1. In$_x$Ga$_{1-x}$P (x = 0.25)/In$_{0.0625}$Al$_{0.1875}$Ga$_{0.75}$As interface, pseudomorphic on GaP(001): ML-HSE06 + spin-orbit coupling (remark: this method failed a lab check) electron barrier from the first layer into the second -0.07 eV
2. SrGe$_4$O$_9$ (space group P321, trigonal), Ge vacancy (VGe): ML-r2SCAN with HSE06 band edges (remark: further charges may be stable) transition level above valence band (+1/0) 2.22 eV
3. glassy Al$_2$O$_3$–Y$_2$O$_3$–HfO$_2$ (44.2 mol% Al$_2$O$_3$, 32.7 mol% Y$_2$O$_3$, 23 mol% HfO$_2$): ML-r2SCAN with HSE06's shift (remark: a learned potential made the glass; this method failed a lab check) predicted Tauc gap 5.77 eV
4. NiSe (space group R$\bar{3}$c, rhombohedral): ML-HSE06 predicted band gap 0.00 eV
5. MnP$_2$O$_5$ (space group Cmcm, orthorhombic), at 300 K: ML-r2SCAN+U isotopically pure lattice thermal conductivity 3.6 W/(m K)
6. Im-3m Nb(110) on I4/m Ba2CaWO6(001): ML-r2SCAN+rVV10 with HSE06 band edges (remark: this method failed a lab check) electron barrier 0.43 eV
7. Tl$_{12}$In$_4$Sn$_2$Br$_6$O$_{13}$ (space group P2$_1$/m, monoclinic): ML-r2SCAN bulk modulus 31.1 GPa
8. Ba(110) in contact with VB(111) (CrB type): ML-r2SCAN+rVV10 (remark: this method failed a lab check) work of separation 2.03 J/m²